Task: estimate the ML-r²SCAN shifted to the HSE06 gap result for CaFe2OS2 (Pmmn).
Answer: RI at 589 nm (along c) 2.63

Q: What does ML-r²SCAN give for In4ZnGa (Pmm2)?
A: The CIELAB lightness L* is 95.6.